Estimates, from a fitted model

Columns: ML-estimated Vickers hardness H_V [GPa]; ML-estimated formation enthalpy [eV/atom]; ML-estimated Debye temperature [kelvins]; ML-estimated Young's modulus [GPa]; ML-estimated melting point [kelvin]
Ag2Al2Pr (I4/mmm): 3.4, -0.40, 282, 102, 1368
BaAg2Ge: 2.0, -0.35, 180, 51, 1136
SrAsS: 2.9, -1.51, 262, 63, 1431
Ru0.89Os0.08Ir0.03As1.7Ge0.3: 9, -0.38, 390, 220, 1435
Ce2MgGe1.88Sb0.12: 4.5, -0.80, 274, 98, 1653
LaGe3: 2.2, -0.58, 288, 97, 1374
CuBr2O6: 2.3, -0.17, 239, 38.6, 549
Ir0.4Cr1.6FeGe: 6.5, -0.15, 381, 190, 1527
V5GeC2: 9, -0.56, 583, 285, 2237
rubidium magnesium phosphate (RbMgPO4): 4.2, -2.86, 400, 67, 1375
Dy5Mg5Fe4Si6Pd12: 6.9, -0.73, 301, 138, 1451
TeS3: 0.9, 0.00, 175, 25.5, 527
FeCuTeLa: 3.2, -0.64, 207, 73, 1401
SB2: 19, -0.43, 911, 279, 1909
cubic MnSbO (P213): 3.7, -1.15, 271, 74, 1220
FPt3: 2.0, -0.35, 218, 141, 1393
Pb0.84Fe0.07Nb1.93Ti0.16Ta0.01O6: 4.9, -2.57, 376, 133, 1487
Mg12Yb: 1.4, -0.04, 345, 55, 876
PtLi5F9: 2.7, -2.66, 388, 67, 846
Co0.933Ge1.7B0.3: 7.1, -0.17, 402, 183, 1139
CuCdGe: 3.7, 0.00, 266, 88, 749
IF3 (P-1): 1.7, -1.33, 174, 22.9, 359
Zr3N: 7.5, -1.07, 338, 175, 2183
RbN12: 1.0, 0.39, 209, 16.2, 327